These calculated values have been blurred a little, so none is exact

β-Ga₂O₃ (space group C2/m, No. 12), Ni diffusing interstitially, charge state +2, unpaired electrons: 2 by approximate r2SCAN => migration energy barrier along the [0 1 0] direction 0.27 eV
α-GaN, Ga-site Be next to N-site As by approximate HSE06 (remark: As_N–Be_Ga(+4) can rearrange into a lower defect; As_N–Be_Ga(+4) has rearranged away from the named sites; As_N–Be_Ga(+4) may not be converged; As_N–Be_Ga can rearrange into a lower defect) => (4+/2+) defect level above the top of the valence band 0.11 eV
baddeleyite (ZrO₂), O-site N next to Zr-site Ca by approximate HSE06 (remark: the host may rearrange around Ca_Zr–N_O(0)) => Eb (positive = bound) for (Ca(Zr)–N(O))⁰ from Ca(Zr)²⁻ + N(O)²⁺ 1.15 eV
Si-I, Pt on a lattice site next to Ge on a lattice site by approximate HSE06 => Eb (positive = bound) for (Ge(Si)–Pt(Si))⁺ from Ge(Si)⁰ + Pt(Si)⁺ 0.14 eV
α-Al₂O₃ (space group R-3c, No. 167), Al-site Ti next to Al-site Si by approximate HSE06 (remark: some electrons of Si_Al(-2) may be the host's own) => Eb (positive = bound) for (Si(Al)–Ti(Al))³⁻ from Si(Al)²⁻ + Ti(Al)⁻ -0.36 eV
baddeleyite-type HfO₂, Hf-site Sr next to Hf-site Si by approximate HSE06 (remark: some electrons of Si_Hf–Sr_Hf(-4) may be the host's own) => (2-/4-) defect level above the top of the valence band 5.82 eV
cubic In₂O₃, In-site Zn next to In-site Ga by approximate HSE06 (remark: the host may rearrange around Ga_In–Zn_In(+1); the host may rearrange around Zn_In(+1)) => Eb (positive = bound) for (Ga(In)–Zn(In))⁺ from Ga(In)⁰ + Zn(In)⁺ -0.01 eV
4H-SiC (space group P63mc), C on Si's site next to C on Si's site by approximate HSE06 => Eb (positive = bound) for (C(Si)–C(Si))⁺ from C(Si)⁰ + C(Si)⁰ + h⁺ 0.13 eV
diamond-cubic C (space group Fd-3m, No. 227), Al diffusing interstitially, charge state +3 by approximate r2SCAN => migration barrier for 3D percolation 2.02 eV
Si2N2O (space group Cmc21), Ag migration by the interstitial mechanism, orthorhombic, charge 0, unpaired electrons: 1 by approximate r2SCAN => migration energy barrier along the [0 0 1] direction 0.85 eV
InGaZnO₄ (space group P2/m, No. 10), Zn-site Mg next to Zn-site Li, modeled as an ordered alloy by approximate HSE06 => Eb (positive = bound) for (Li(Zn)–Mg(Zn))⁺ from Li(Zn)⁺ + Mg(Zn)⁰ 0.12 eV
2H-AlN, Al-site Zr next to Al-site Si by approximate HSE06 => (2+/+) defect level below the bottom of the conduction band 2.2 eV
ZB GaAs, Ga-site Be next to Ga-site B by approximate HSE06 => Eb (positive = bound) for p-type limit, EF = Ev 0.45 eV
h-BN (space group P63/mmc), C on B's site next to C on B's site by approximate HSE06 => (0/-) defect level below the bottom of the conduction band 0.12 eV
hexagonal La₂O₃ (space group P-3m1, No. 164), As diffusing interstitially, charge state +3 by approximate HSE06 (remark: The lowest form's or the saddle's largest moves, in the smaller cell and then in HSE06, add up to over 0.8 Å, so HSE06's value is less sure) => ΔEm for migration in the (0 0 1) plane 1.86 eV